Machine-learning estimates, not calculations

crystal & functional & work of separation W$_{sep}$ [J/m^2] \\
\hline
IrO$_{2}$(110)/Bi$_{2}$Ru$_{2}$O$_{7}$(100) & ML-r²SCAN+rVV10 & 1.71 \\
LaCuOSe(102)/tetragonal PbTiO$_{3}$(100) & ML-r²SCAN+rVV10 & 1.44 \\
cubic C(110)/SiC(110) [F$\bar{4}$3m] & ML-r²SCAN+rVV10 & 4.12 \\
BaZnO$_{2}$(0001)/MgNb$_{2}$O$_{6}$(100) & ML-r²SCAN+rVV10 & 1.87 \\